Estimates for ideal, clean interfaces

When a film of ThOTe(001) on CsAu(110) is calculated with ML-r2SCAN+rVV10, the ideal work of separation is 0.3 J m-2.